Neither calculated nor measured, every value below is a machine-learned model's estimate of what the named method would find. Some random noise has been added.

The short answer is that the surrogate r2SCAN best-site segregation energy (interface minus semiconductor interior) for an interstitial Ta atom located at the Si(001)/ScPd2Ga (relaxed from COD 1523491) boundary (remark: an idealized interface) is -1.7 eV.
This section concerns Si with Sb at a site normally held by Si sitting right next to a substitutional vanadium atom, whose binding energy (energy released when two neutral defects form a neutral pair) in surrogate HSE06 is 1.2 eV.
As for the Pd(111)/ZrO2(210) (polar orthorhombic hafnia structure) interface after the addition of Cl at 6.0 atoms per nm² (remark: not checked against measurements), the work of separation (relaxed separated slabs minus the joined interface, per unit area, with the impurity on its preferred side) with surrogate r2SCAN comes out at 0.2 J/m2.
For the relaxed interfacial work of separation of an interface holding S at 2.8 atoms per nm² between Pt(111) and rhombohedral trifluoride-type AlF3(01-12) (remark: not checked against measurements), surrogate r2SCAN yields 0.0 J/m2.
Based on surrogate HSE06, the binding energy (cost of moving the two defects far apart, all species neutral) for Ag occupying one In site immediately neighbouring the Bi-on-P substitution in InP (F-43m) is estimated at 0.24 eV.
The surrogate HSE06 data give the binding energy (neutral pair relative to its separate neutral parts, positive if bound) for an extra Nb atom between lattice sites adjacent to one Ag atom in an interstitial position in In2O3 (Ia-3) as 0.14 eV.
In the surrogate r2SCAN+rVV10 description of Mg(0001) on B-ended MgB2(0001) (aluminium diboride structure) with a sheet density of 5.3e14 Zr atoms per cm² between them (remark: this method has passed no lab check, and failed one on pairs that react), the relaxed separation work (lower of the values for leaving the impurity on the film or on the substrate) is 2.4 J/m2.
The binding energy (drop in energy from two distant neutral defects to one neutral pair) that surrogate HSE06 assigns to the first-neighbour pair formed by Sb occupying one N site and one C atom in an interstitial position in β-Si3N4 is about 1.3 eV.
Entry for a complex of substitutional Sb on the Ge site and Mn at a site normally held by Si at nearest-neighbour separation in SiGe, ordered as zinc blende (the real alloy is random) (remark: all defects neutral): surrogate HSE06 defect-defect binding energy = 1.6 eV.
For the relaxed adhesion energy (work per area to split the interface, minimized over which surface keeps the impurity) of Nb(110) deposited over Cl at 5.5 atoms per nm² on anti-rutile-type Ti2N(111) (remark: not checked against measurements), surrogate r2SCAN yields 0.1 J/m².
